crystal  space group  system  functional  remark  result
Ti(SO4)2  P21/c  carriers: electrons  ML-HSE06 with spin-orbit coupling where it matters, over all directions  -  effective mass of electrons 3.3 mₑ
a-B–C–N (36 at.% B, 17 at.% C and 47 at.% N, density 3.137 g/cm³)  -  -  ML-r2SCAN+rVV10  a learned potential made the glass  Young's modulus (Y) 538 GPa
Ni(001) on YAlO3(100) (orthorhombic perovskite structure)  -  -  ML-r2SCAN+rVV10 with HSE06 band edges  -  electron injection barrier 3.29 eV
a-Al–As–Se (41 at.% Al, 28 at.% As and 31 at.% Se)  -  -  ML-r2SCAN with HSE06's shift  a learned potential made the glass; this method failed a lab check  estimated band gap energy by the Tauc method 2.11 eV
Ba₃WC₃  P6₃  neutral vacancy on the Ba sublattice (V_{Ba}), Ba-rich growth conditions  ML-r2SCAN  -  E_form 1.68 eV
diamond(111)–Ni₃Ge interface  -  -  ML-r2SCAN with HSE06 band edges  this method failed a lab check  electron injection barrier 4.32 eV
MgZn7Se8  F-43m  Zn vacancy  ML-r2SCAN with HSE06 band edges  further charges may be stable  (0/−1) defect level above the top of the valence band 0.69 eV
(10-13) InMg₂ surface  P6₃/mmc  -  ML-r2SCAN  -  surface formation energy 0.62 J m⁻²
bilayer VTe4Br  -  -  ML-r2SCAN+rVV10  this method failed a lab check  ideal work of separation 0.303 J m⁻²
Y₄FeOS₆  P6₃mc  -  ML-r2SCAN and HSE06  -  high-frequency dielectric constant ε∞ 6.11
Ba₂GaTaO₆  I4/m  Ta-on-Ga antisite defect (Ta_{Ga})  ML-r2SCAN with HSE06 band edges  further charges may be stable  (+1/0) defect level above the top of the valence band 4.59 eV
Ga₂RuO₅  C2/m  Ru vacancy migration, ion charge: 2, path: the easiest  ML-HSE06 on a learned potential's paths  -  Em 2.39 eV
a-C:H (50 at.% H, density 1.536 g/cm³)  -  -  ML-r2SCAN+rVV10  a learned potential made the glass  Young's modulus (Y) 59 GPa
ZnCo₂Ge₂  P2₁3  -  ML-r2SCAN  -  intrinsic resistivity at 300 K 41.8 μΩ-cm
Na4Si3As3P6  C2/m  -  ML-r2SCAN+rVV10  -  directionally averaged lattice thermal conductivity κl at 300 K for a monoisotopic composition (Peierls–Boltzmann equation, r2SCAN) 1.36 W m-1 K-1
β-Al₁.₂₅In₀.₅Ga₀.₂₅O₃/β-Ga₀.₇₅Al₁.₂₅O₃ heterojunction, coherently strained to (001)-oriented β-In₀.₂₅Ga₁.₇₅O₃  -  -  an ML model of a dielectric-dependent hybrid+SOC  this method failed a lab check  Ev(first layer) - Ev(second layer) 0.03 eV
(10-11) BeAlBO₄ surface  R-3  -  ML-r2SCAN  -  IP 7.02 eV
Ba₃Sr₂Ga₈Sn₃Rh₃  P-1  -  ML-r2SCAN  -  free-carrier plasma frequency 2.53 eV
Y₂TaTi₂NbO₁₂  C2  -  ML-DD-RSH-CAM with spin-orbit coupling  -  estimated Eg 5.90 eV
tungsten trioxide (WO₃)  R-3c  substitutional N on the O site (N_{O})  ML-r2SCAN with HSE06 band edges  further charges may be stable  (+1/0) defect level above the top of the valence band 1.10 eV
CuInSe₂N₈  C2/c  substitutional S on the N site (S_{N})  ML-HSE06  further charges may be stable  (+1/0) defect level above the top of the valence band 1.16 eV
InAs/In0.6875Ga0.3125As0.4375P0.5625 on GaSb(110)  -  -  ML-HSE06+SOC  this method failed a lab check  Ev(first layer) - Ev(second layer) 0.03 eV
NaLu₄Rh₃O₁₄  C2  -  ML-HSE06  -  estimated Eg 0.79 eV
ZnSe₀.₅₆₂₅S₀.₄₃₇₅/Cd₀.₅Zn₀.₅S heterojunction, coherently strained to (001)-oriented AlAs₀.₄₃₇₅Sb₀.₅₆₂₅  -  -  ML-HSE06+SOC  this method failed a lab check  Ec(second layer) - Ec(first layer) -0.26 eV